1. As₇Cu₉La₂Rh₃ (space group P6̄): ML-r2SCAN meta-GGA largest local moment 0.23 μB
2. Pb2ZnCrO6 (space group R3): ML-HSE06 hybrid DFT largest local moment 1.8 μB